Estimated by a model fitted to DFT

{"formula": "Al2O3", "sg": "R-3c", "case": "diffusing C interstitials, q = +2, corundum", "xc": "surrogate r2SCAN", "migration barrier [eV]": 2.85}
{"formula": "garnet Y3Al5O12", "case": "+4 state of C_i", "xc": "estimated r2SCAN", "diffusion barrier [eV]": 1.48}
{"formula": "Sc2O3", "case": "Bi_i with charge +5, bixbyite", "xc": "ML-predicted r2SCAN", "migration barrier [eV]": 2.46}
{"formula": "polar orthorhombic HfO2", "case": "N(i), q = -1", "xc": "ML-estimated HSE06", "energy barrier for diffusion (excluding formation) [eV]": 1.16}
{"formula": "ZnTe", "case": "mobile interstitial W in the +2 charge state, zinc-blende", "xc": "estimated HSE06", "diffusion barrier [eV]": 1.3}
{"formula": "ZrO2", "sg": "P42/nmc", "case": "Fe migration by the vacancy mechanism, tetragonal, on Zr's site, paired with a vacancy of Zr, charge 0", "xc": "ML-estimated r2SCAN", "hopping barrier for long-range diffusion [eV]": 3.1}
{"formula": "ZnSe", "case": "mobile interstitial Mn in the +1 charge state, zinc-blende", "xc": "estimated r2SCAN", "hopping barrier for long-range diffusion [eV]": 0.46}
{"formula": "rutile SnO2", "case": "+2 state of Zr_i", "xc": "ML-HSE06", "migration enthalpy [eV]": 1.36}
{"formula": "Y2O3", "sg": "Ia-3", "case": "F migration by the interstitial mechanism, bixbyite, charge +1", "xc": "ML-predicted r2SCAN", "energy barrier for diffusion (excluding formation) [eV]": 1.92}
{"formula": "C", "sg": "Fd-3m", "case": "Sb in interstitial configuration, q = -1, diamond-cubic", "xc": "ML-r2SCAN", "long-range migration barrier [eV]": 5.88}
{"formula": "SiO2", "case": "interstitial N atoms, q = +3, α-quartz", "xc": "ML-HSE06", "kinetic barrier to long-range diffusion [eV]": 1.22}
{"formula": "fluorite CaF2", "case": "Re_Ca-V_Ca pair with charge -2", "xc": "ML-r2SCAN", "hopping barrier for long-range diffusion [eV]": 2.47}